1. monoclinic AgCeLiS$_{3}$ in P2$_{1}$/m, no. 11: ML-r2SCAN+SOC r2SCAN gap with the coupling 0.55 eV
2. PF in P1: ML-r2SCAN+SOC r2SCAN gap with the coupling 1.76 eV